Predictions of a model fitted to DFT for real and hypothetical materials:

When a film of hexagonal Zr₂N₂S(0001) on TiO₂(100) [P4₂/mnm] is calculated with ML-r2SCAN+rVV10 with HSE06 band edges, the CBO (film relative to the substrate) is 0.10 eV.
We ran ML-r2SCAN+rVV10 with HSE06 band edges on a film of tetragonal ZrO₂(001) on cubic MgTe₂(110) and found that its CBO (film relative to the substrate) is 0.35 eV.
When a film of cubic RbCl(110) on cubic CsBr(110) is calculated with ML-r2SCAN+rVV10 with HSE06 band edges, the CBO (film relative to the substrate) is -0.18 eV.
When a film of cubic MgSe(100) on tetragonal Ca₄P₂O(001) is calculated with ML-r2SCAN+rVV10 with HSE06 band edges, the CBO (film relative to the substrate) is -0.12 eV.
When a film of cubic ZnTe(110) on cubic NaF(100) is calculated with ML-r2SCAN+rVV10 with HSE06 band edges, the CBO (film relative to the substrate) is -2.89 eV.
We ran ML-r2SCAN+rVV10 with HSE06 band edges on P-3m1 CaMg2Sb2(0001) on Fm-3m KF(100) and found that its CBO (film relative to the substrate) is -0.52 eV.
We ran ML-r2SCAN+rVV10 with HSE06 band edges on a film of rhombohedral RbTmS₂(10-14) on hexagonal CuAlO₂(11-20) (remark: 4f levels left out) and found that its CBO (film relative to the substrate) is -0.21 eV.
We ran ML-r2SCAN+rVV10 with HSE06 band edges on a film of cubic Ho₂O₃(100) on rhombohedral CuAlO₂(01-12) (remark: 4f levels left out) and found that its CBO (film relative to the substrate) is 0.60 eV.
When a film of tetragonal CuAlSe₂(101) on tetragonal CuBSe₂(101) is calculated with ML-r2SCAN+rVV10 with HSE06 band edges, the CBO (film relative to the substrate) is -0.55 eV.
We ran ML-r2SCAN+rVV10 with HSE06 band edges on I-42d CuGaS2(110) on C2/m HgCdO2(11-1) and found that its CBO (film relative to the substrate) is 1.42 eV.
We ran ML-r2SCAN+rVV10 with HSE06 band edges on a film of orthorhombic KO(110) on tetragonal XeF₂(101) and found that its CBO (film relative to the substrate) is 2.52 eV.
We ran ML-r2SCAN+rVV10 with HSE06 band edges on Pnma PbBr2(001) on F-43m SiC(100), fit 2 and found that its CBO (film relative to the substrate) is 0.19 eV.
We ran ML-r2SCAN+rVV10 with HSE06 band edges on a film of cubic MgO(100) on rhombohedral RbTmS₂(10-14) (remark: 4f levels left out) and found that its CBO (film relative to the substrate) is 2.16 eV.
We ran ML-r2SCAN+rVV10 with HSE06 band edges on Immm K2PtS2(011) on Fm-3m Mg2Si(111) and found that its CBO (film relative to the substrate) is 0.22 eV.
We ran ML-r2SCAN+rVV10 with HSE06 band edges on a film of cubic Cu₃TaTe₄(100) on tetragonal CuGaS₂(101) and found that its CBO (film relative to the substrate) is -0.26 eV.
When a film of rhombohedral BiFeO₃(11-20) on monoclinic ZrS₃(001) is calculated with ML-r2SCAN+rVV10 with HSE06 band edges, the CBO (film relative to the substrate) is 1.22 eV.
When Fm-3m LiF(100) on P63mc ZnO(0001)B, fit 2 is calculated with ML-r2SCAN+rVV10 with HSE06 band edges, the CBO (film relative to the substrate) is 5.83 eV.
When a film of cubic MgTe₂(100) on hexagonal SrCuAs(0001), fit 3 is calculated with ML-r2SCAN+rVV10 with HSE06 band edges, the CBO (film relative to the substrate) is -0.16 eV.
We ran ML-r2SCAN+rVV10 with HSE06 band edges on a film of cubic Cu₃VS₄(100) on orthorhombic Zn₂SnO₄(001) [spinel (100)] and found that its CBO (film relative to the substrate) is 0.26 eV.
When a film of hexagonal WSe₂(0001) on tetragonal Ca₄Bi₂O(001) is calculated with ML-r2SCAN+rVV10 with HSE06 band edges, the CBO (film relative to the substrate) is -0.83 eV.
We ran ML-r2SCAN+rVV10 with HSE06 band edges on a film of cubic TiPtSn(110) on monoclinic BiVO₄(110) and found that its CBO (film relative to the substrate) is 0.50 eV.
When a film of cubic YNiSb(110) on cubic VFeSb(110) is calculated with ML-r2SCAN+rVV10 with HSE06 band edges, the CBO (film relative to the substrate) is -0.56 eV.
When a film of trigonal MgBr₂(0001) on cubic PbF₂(111), fit 3 is calculated with ML-r2SCAN+rVV10 with HSE06 band edges, the CBO (film relative to the substrate) is -0.40 eV.
When a film of monoclinic LaNbO₄(22-1) on TiO₂(101) [P4₂/mnm] is calculated with ML-r2SCAN+rVV10 with HSE06 band edges, the CBO (film relative to the substrate) is 0.99 eV.
When a film of cubic CdTe(110) on cubic Si(110), fit 3 is calculated with ML-r2SCAN+rVV10 with HSE06 band edges, the CBO (film relative to the substrate) is -0.43 eV.
We ran ML-r2SCAN+rVV10 with HSE06 band edges on P-3m1 HfS2(0001) on F-43m SiC(100), fit 2 and found that its CBO (film relative to the substrate) is -0.08 eV.
When a film of tetragonal NdOCl(001) on orthorhombic MgSiN₂(010) is calculated with ML-r2SCAN+rVV10 with HSE06 band edges (remark: 4f levels left out), the CBO (film relative to the substrate) is -1.06 eV.
We ran ML-r2SCAN+rVV10 with HSE06 band edges on I-42m Ag2ZnSnS4(001) on P21/c Bi2O3(010), fit 2 and found that its CBO (film relative to the substrate) is -0.84 eV.
We ran ML-r2SCAN+rVV10 with HSE06 band edges on I-42d MgGeAs2(100) on R-3 MgTiO3(01-12) and found that its CBO (film relative to the substrate) is -0.06 eV.
We ran ML-r2SCAN+rVV10 with HSE06 band edges on a film of rhombohedral NaLuS₂(0001) on tetragonal La₂Pd₂O₅(110) and found that its CBO (film relative to the substrate) is 0.30 eV.
We ran ML-r2SCAN+rVV10 with HSE06 band edges on a film of cubic ZnS(110) on cubic Ge(100) and found that its CBO (film relative to the substrate) is 0.62 eV.
We ran ML-r2SCAN+rVV10 with HSE06 band edges on a film of trigonal CaCd₂As₂(10-11) on cubic BAs(110) and found that its CBO (film relative to the substrate) is -0.51 eV.